Inset: C2/m Na3Si3SnSe9F; ML-estimated average volume per atom = 25.6 Å³. Inset: NiAgSe; ML-estimated average volume per atom = 15.88 Å³. Inset: LuHBr; ML-estimated average volume per atom = 18.84 Å³. Inset: CsCoSO4F; ML-estimated average volume per atom = 16.64 Å³. Inset: Ca2Pr5VBr9N5; ML-estimated average volume per atom = 23.7 Å³. Inset: CaOsP2; ML-estimated average volume per atom = 17.75 Å³. Inset: H2O5PbS; ML-estimated average volume per atom = 12.24 Å³. Inset: P63/m Sm5C2.94Si0.06O13; ML-estimated average volume per atom = 12.37 Å³.